Surrogate-model predictions

surrogate r2SCAN+rVV10 run on F-43m GaP(100) on I4/mmm Sr2TiO4(001) finished: work of separation = 1.2 J m-2
surrogate r2SCAN+rVV10 run on hexagonal HfB2(10-11) covered by monoclinic TaAs2(10-1) finished: work of separation = 1.8 J m-2
surrogate r2SCAN+rVV10 run on cubic Mg2Sn(111) covered by hexagonal MoN(11-20) (remark: this method failed a lab check: work of separation) finished: work of separation = 1.9 J m-2
surrogate r2SCAN+rVV10 run on trigonal MgBr2(0001) covered by cubic Mo3Si(110) (remark: this method failed a lab check: work of separation) finished: work of separation = 0.6 J m-2
surrogate r2SCAN+rVV10 run on P63/mmc La(0001) on Pm-3m SrHg(111) finished: work of separation = 1.5 J m-2
surrogate r2SCAN+rVV10 run on cubic TlBr(110) covered by trigonal SiTe2(01-11) (remark: this method failed a lab check: work of separation) finished: work of separation = 0.2 J m-2
surrogate r2SCAN+rVV10 run on perovskite LaRhO3(001) covered by rhombohedral InF3(01-12) finished: work of separation = 1.8 J m-2
surrogate r2SCAN+rVV10 run on orthorhombic K2S3(010) covered by β-W(110) (remark: this method failed a lab check: work of separation) finished: work of separation = 3.3 J m-2